Within ML-r2SCAN+rVV10, Cd(0001) on Ta2C(0001) (anti-CdI2 structure) (remark: this method failed a lab check) is found to have a work of interfacial separation per unit area of 2.85 J/m2. the CuAu(101)/WO3(010) interface was studied in ML-r2SCAN+rVV10 (remark: this method failed a lab check), where its work of interfacial separation per unit area equals 0.57 J/m2. the Fe(110)/HfN(001) interface was studied in ML-r2SCAN+rVV10 (remark: this method failed a lab check), where its work of interfacial separation per unit area equals 3.37 J/m2. the Cu(111)/PdSi(111) interface was studied in ML-r2SCAN+rVV10 (remark: this method failed a lab check), where its work of interfacial separation per unit area equals 2.87 J/m2. the Os(0001)/B-terminated HfB2(0001) interface was studied in ML-r2SCAN+rVV10 (remark: this method failed a lab check), where its work of interfacial separation per unit area equals 5.27 J/m2. Within ML-r2SCAN+rVV10, the Rh(001)/Pd2Si(11−21) interface (remark: this method failed a lab check) is found to have a work of interfacial separation per unit area of 4.20 J/m2. the K(110)/diamond-structured C(111) interface was studied in ML-r2SCAN+rVV10 (remark: this method failed a lab check), where its work of interfacial separation per unit area equals 0.67 J/m2. Within ML-r2SCAN+rVV10, Li(110) on YF3(001) (β-YF3 structure) (remark: this method failed a lab check) is found to have a work of interfacial separation per unit area of 0.90 J/m2.